A fitted model's guesses for materials that may not exist (not calculations).

Task: estimate the ML-HSE06 result for N_Te in WMoTe2Se2 (P-6m2) (remark: further charges may be stable).
Answer: transition level ε(0/1−) measured from the VBM 0.56 eV

Q: What does ML-r2SCAN with HSE06 band edges give for Zr_La in lanthanum copper oxyselenide (P4/nmm) (remark: further charges may be stable)?
A: The transition level ε(0/1−) measured from the VBM is 1.87 eV.

Q: What does ML-r2SCAN with HSE06 band edges give for Ho on Li's site in Li6NBr3 (Ibca) (remark: further charges may be stable; 4f levels left out)?
A: The transition level ε(0/1−) measured from the VBM is 3.49 eV.

Task: estimate the ML-HSE06 result for P_In in GaInP2 (gallium indium phosphide) (P-4m2) (remark: further charges may be stable).
Answer: transition level ε(0/1−) measured from the VBM 1.72 eV

Q: What does ML-HSE06 give for B_Ge in strontium orthogermanate (P21/c) (remark: further charges may be stable)?
A: The transition level ε(0/1−) measured from the VBM is 1.63 eV.

Q: What does ML-r2SCAN with HSE06 band edges give for Ge on N's site in AlN (P63mc) (remark: further charges may be stable)?
A: The transition level ε(0/1−) measured from the VBM is 3.05 eV.

Q: What does ML-r2SCAN+rVV10 with HSE06 band edges give for V_P in MgBeSn2P4 (magnesium beryllium tin phosphide) (I-4) (remark: further charges may be stable)?
A: The transition level ε(0/1−) measured from the VBM is 0.97 eV.

Task: estimate the ML-r2SCAN+rVV10 with HSE06 band edges result for V_C in C6H6Au2N4Sn (C2/c) (remark: further charges may be stable).
Answer: transition level ε(0/1−) measured from the VBM 1.97 eV

Task: estimate the ML-r2SCAN with HSE06 band edges result for V_O in Ho2PNO4 (Ia-3) (remark: further charges may be stable; 4f levels left out).
Answer: transition level ε(0/1−) measured from the VBM 4.71 eV

Task: estimate the ML-r2SCAN+rVV10 with HSE06 band edges result for Ga_P in gallium phosphide (F-43m) (remark: further charges may be stable).
Answer: transition level ε(0/1−) measured from the VBM 0.84 eV

Task: estimate the ML-HSE06 result for Al_Pb in octalithium plumbate (R-3) (remark: further charges may be stable).
Answer: transition level ε(0/1−) measured from the VBM 1.12 eV

Task: estimate the ML-r2SCAN with HSE06 band edges result for Mg on In's site in CuZn3InS5 (P1) (remark: further charges may be stable).
Answer: transition level ε(0/1−) measured from the VBM 0.17 eV